Calculated results with some random noise added

rutile GeO2, Ga on Ge's site next to N on O's site
functional: approximate HSE06
remark: Ga_Ge–N_O(+4) may not be converged; the host may rearrange around N_O(+4)
binding energy (positive if they attract) (Ga_Ge(0) + N_O(+4) → Ga_Ge–N_O(+4)): 3.34 eV